A fitted model's guesses.

[ML-DFT-r2SCAN] Al6As2BaFe4Lu3Rh (P4/mmm): plasma frequency = 2.56 eV
[ML-DFT-r2SCAN] HfMn2 (R-3m): plasma frequency = 2.80 eV
[ML-DFT-r2SCAN] Mg2Ni4Y (I4/mmm): plasma frequency = 3.66 eV
[ML-DFT-r2SCAN] Fr2AsW3O12 (R-3m): plasma frequency = 1.67 eV
[ML-DFT-r2SCAN] Sr3Zn8Pd3 (Immm): plasma frequency = 4.24 eV
[ML-DFT-r2SCAN] Zr2MnFe (P4/mmm): plasma frequency = 4.52 eV
[ML-DFT-r2SCAN] Ti2Ta4Zr5 (P-1): plasma frequency = 3.09 eV
[ML-DFT-r2SCAN] Sc3ZnZr8 (C222): plasma frequency = 2.53 eV
[ML-DFT-r2SCAN] B3Fe4 (Pnma): plasma frequency = 2.83 eV
[ML-DFT-r2SCAN] Nb2Rh2Sc (I4/mmm): plasma frequency = 4.39 eV
[ML-DFT-r2SCAN] Sr2Pd4NiBi3 (R-3m): plasma frequency = 3.56 eV
[ML-DFT-r2SCAN] Cr6PtRh5 (Immm): plasma frequency = 4.11 eV
[ML-DFT-r2SCAN] CuNi4Sb3Y2 (P-4m2): plasma frequency = 3.77 eV
[ML-DFT-r2SCAN] Cu5N3Sr (Cmcm): plasma frequency = 2.45 eV
[ML-DFT-r2SCAN] LiNb2Ga12Sn3 (P2/m): plasma frequency = 3.69 eV
[ML-r2SCAN, from the Fermi surface] Co2ITb2 (P6_3/mmc): ⟨ωp⟩ = 2.27 eV
[ML-DFT-r2SCAN] B4GdV (Pbam): plasma frequency = 2.00 eV
[ML-r2SCAN+rVV10] Au4Ba8Bi7Sb3Sr2 (P-3m1): plasma frequency = 0.83 eV
[ML-r2SCAN+rVV10] SbSe2 (Cmcm): plasma frequency = 3.89 eV
[ML-DFT-r2SCAN] MgTa2Ru3 (Ama2): plasma frequency = 2.68 eV
[an ML model of the bands' velocities (r2SCAN, with PBEsol's spin-orbit correction)] Mo2Nb3PtSn2 (P-3m1): ħω_p (r²SCAN) = 2.96 eV
[ML-DFT-r2SCAN] YScGe8Pd6 (Pm): plasma frequency = 3.78 eV
[ML-DFT-r2SCAN] Ga4LaPd8 (I4/mmm): plasma frequency = 4.17 eV
[ML-DFT-r2SCAN] Co5Hf4NbNi6Pt2 (F-43m): plasma frequency = 2.27 eV
[ML-DFT-r2SCAN] Ca5Pt2Bi (I4/mcm): plasma frequency = 2.13 eV
[ML-DFT-r2SCAN] IrScTiZn (F-43m): plasma frequency = 2.38 eV
[ML-DFT-r2SCAN] Ag6Al5Zr (Cmmm): plasma frequency = 4.17 eV
[ML-DFT-r2SCAN] Al2Fe8Ga3In3 (Pmmm): plasma frequency = 2.61 eV
[ML-r2SCAN+rVV10] La5SbS5 (C2/m): plasma frequency = 2.93 eV
[ML-DFT-r2SCAN] As2RbRe3 (C2/m): plasma frequency = 2.21 eV
[ML-DFT-r2SCAN] Ca3GaMn3 (Pnma): plasma frequency = 1.61 eV
[ML-DFT-r2SCAN] Pd5SrZn4 (Pmmm): plasma frequency = 5.04 eV